Estimates from a network trained on simulations for real and hypothetical materials (not calculations):

Hf6AlTc3Ni2 (space group P2/m) was studied in ML-r2SCAN, where its plasma energy ħω_p equals 3.02 eV. Within ML-r2SCAN, a (001)-oriented surface of SrAl4 (space group C2/m) is found to have an E_vac − EF of 3.50 eV. Ti3SiB4 (space group Pmmm) was studied in ML-r2SCAN, where its plasma energy ħω_p equals 3.40 eV. La2SnBr8 (space group C2/m) was studied in ML-r2SCAN+rVV10, where its valence-band hole effective mass equals 1.85 m₀. sodium metaaluminate (space group I-42d) was studied in ML-r2SCAN, where its estimated band gap equals 4.91 eV. the a-SiO2/a-HfO2 interface with Y–Gd oxide interlayer (cation ratio 50:50) was studied in ML-r2SCAN (remark: a learned potential made the glass; this method failed a lab check; the HfO2 is largely crystalline), where its Vth change equals -0.427 V. Within ML-r2SCAN, Hf2Cu3Au (space group P4mm) is found to have an estimated band gap of 0.00 eV. Ir8C3O (space group R-3m) was studied in ML-r2SCAN, where its incompressibility equals 316 GPa.